A fitted model's guesses for materials that may not exist (not calculations).

ML-r²SCAN run on perovskite gadolinium scandium oxide, (001) facet, from the bulk band edges finished: IP = 5.95 eV
ML-r2SCAN+rVV10 run on monoclinic VCrAs4 (Cm, no. 8) finished: shear elastic modulus = 84 GPa
ML-r²SCAN run on tetragonal PdTl5 (P4/mmm, no. 123) finished: shear elastic modulus = 8.1 GPa
ML-r²SCAN run on AlHTe (P21/c) finished: me* = 0.48 mₑ
ML-r²SCAN run on glassy Ni65Cr11B24 (at.%) (remark: a learned potential made the glass) finished: mass per unit volume = 7.95 g/cm^3
ML-r2SCAN with HSE06 band edges run on orthorhombic Y3Si5ON9 (Pba2, no. 32), missing O atom (V_O), in the growth that favours it most (remark: further charges may be stable) finished: midgap formation energy = 0.78 eV
ML-r2SCAN+rVV10 run on hexagonal Al2AsP (P63, no. 173) finished: shear elastic modulus = 45.5 GPa
ML-r²SCAN run on cubic Fe (elemental iron) (P4132, no. 213), single scandium impurity atom finished: E_sol relative to the pure solute element = 0.42 eV